Approximate values: calculated results with some random noise added.

Approximate PBE0 (+/0) donor level above the valence band for the complex formed by aluminum incorporated on the silicon sublattice and carbon incorporated on the oxygen sublattice (Al(Si)–C(O)) in quartz (silica) (P3₂21) (remark: Al_Si–C_O(0) has rearranged away from the named sites): 4.07 eV.
Result for diffusion of the Si(In)-v(In) complex in indium phosphide (q = -2), approximate r2SCAN level, maximum E_saddle among steps that move the dopant: 3.26 eV.
If approximate r2SCAN is used for diffusion of the Mo(Ni)-v(Ni) complex in nickel disilicide (Fm-3m, fluorite-type) (remark: In r2SCAN the search met a form with two or more host atoms on other elements' sites, 2.7 eV under the path's top; The r2SCAN search in 96 sites also met a path whose top is at only about 2.5 eV), the resulting maximum E_saddle among steps that move the dopant is about 3.45 eV.
The approximate HSE06 data give the migration barrier in all three dimensions for diffusion of the Li(Ca)-v(Ca) complex in calcium fluoride (Fm-3m, fluorite-type, q = -3) (remark: The guest and the vacancy have formal charges of one sign, so they may repel, and be kept together only by the definition) as about 1.61 eV.
